Properties predicted by machine learning (not simulated directly).

We ran ML-r2SCAN on amorphous Si53Mg47 oxynitride with 22% N (remark: a learned potential made the glass) and found that its formation energy E_f is -2.48 eV/atom. When a neutral cadmium vacancy (VCd) in Cd₂B₆O₁₁ (#14) (Cd-rich limit) is calculated with ML-r2SCAN, the ΔEf is 6.30 eV.